Compound, Space group, Case, Theory, Remark, Result
manganese orthotellurate, "R3, no. 146", -, ML-r2SCAN+U, -, E_form -1.77 eV/atom
"interface of ZnS0.375Te0.625 with MgSe, pseudomorphic on Hg0.6875Zn0.3125Se(001)", -, -, ML-HSE06+SOC, this method failed a lab check, valence-band offset (ZnS0.375Te0.625 minus MgSe) 1.53 eV
amorphous niobium silicon oxide (Nb0.86Si0.14O2.43), -, -, ML-DFT-r2SCAN, a learned potential made the glass, static dielectric constant ε0 19.2
Cd3Co3I8Br4, "P-4m2, no. 115", -, ML-r2SCAN+U+rVV10, -, effective mass (holes) 2.02 m_0
Zn14CuNi2Pd3Au, "I212121, no. 24", -, ML-DFT-r2SCAN, -, E_form -0.24 eV/atom
grossite calcium dialuminate, -, Hf_Al defect, ML-r2SCAN with HSE06 band edges, further charges may be stable, (0/1-) acceptor level above the valence band 5.72 eV
LiSiAsSe, "Pca21, no. 29", -, ML-r2SCAN+rVV10, -, E_form -0.65 eV/atom
barium orthoplumbate, "Pnma, no. 62", "V_O^0 defect, under oxygen-rich conditions", ML-DFT-r2SCAN, -, defect formation enthalpy ΔHf 1.68 eV
amorphous hafnium yttrium silicon tantalum oxide (Hf0.71Y0.11Si0.09Ta0.09O1.99), -, -, ML-r2SCAN+rVV10, a learned potential made the glass, Young's modulus 133 GPa
Rb2La3P2O8F5, "C2/c, no. 15", -, ML-DFT-r2SCAN, -, B0 76 GPa
Zr2NiAl3, C222, -, ML-DFT-r2SCAN, -, E_form -0.59 eV/atom
Sr4Mg8ZrO14, "P-1, no. 2", -, ML-DFT-r2SCAN, -, E_form -2.99 eV/atom
film of orthorhombic BiInO3(110) on cubic TiPtSn(100), -, -, ML-r2SCAN+rVV10, this method failed a lab check, ideal work of separation (W_sep) 2.02 J/m2
Cu2SiS3, "Cmc21, no. 36", -, ML-r2SCAN+rVV10, -, B0 92 GPa
W5Re2O22, "Cmmm, no. 65", -, ML-r2SCAN+U, -, effective mass (holes) 2.89 m_0
AlVSiO5, C2/c, -, ML-DFT-HSE06, -, E_form -2.89 eV/atom
"interface of InAs with Al0.375Ga0.625Sb, pseudomorphic on GaSb(110)", -, -, ML-HSE06+SOC, this method failed a lab check, valence-band offset (InAs minus Al0.375Ga0.625Sb) -0.47 eV
Cs2AgVS4 (001) surface, "P-1, no. 2", from the bulk band edges, ML-r2SCAN+rVV10, -, ionization potential 4.37 eV
Hf3Mg14V3In15Re (01-15) surface, "R-3m, no. 166", -, ML-DFT-r2SCAN, -, work function φ 3.91 eV
amorphous Mg50Te39Se11, -, -, ML-r2SCAN+rVV10, a learned potential made the glass, Young's modulus 37.9 GPa
Zn(0001)–KCl(001) (rock salt type) interface, -, -, ML-r2SCAN+rVV10, this method failed a lab check, separation work 0.29 J/m2
CaRh2O4, "P2/c, no. 13", -, ML-r2SCANh, -, εs 10.8
Nb6C5 in contact with Ge(110), -, -, ML-r2SCAN with HSE06 band edges, this method failed a lab check, n-type SBH 0.48 eV
amorphous indium tantalum oxide (In0.56Ta0.44O1.94), -, -, ML-r2SCAN+rVV10, a learned potential made the glass, density (d) 7.52 g/cm3